Machine-learning estimates:

compound; functional; remark; predicted band gap energy by the Tauc method [eV]
amorphous Sb37Si13Ga15Te35; ML-r²SCAN with HSE06's shift; "a learned potential made the glass; this method failed a lab check"; 0.5